ML-r2SCAN+rVV10 with HSE06 band edges gives monolayer BiOCl contacted by ZrTe2 (remark: this method failed a lab check) an electron barrier of 0.32 eV.
ML-r2SCAN+rVV10 with HSE06 band edges gives monolayer HfSe2 contacted by Mg(0001) (remark: this method failed a lab check) an electron barrier of 0.19 eV.
ML-r2SCAN+rVV10 with HSE06 band edges predicts that monolayer HfSe2 contacted by ZrN(100) (remark: this method failed a lab check) has an electron barrier of 0.13 eV.
ML-r2SCAN+rVV10 with HSE06 band edges gives monolayer PtTe2 contacted by Pd(110) (remark: this method failed a lab check) an electron barrier of 1.04 eV.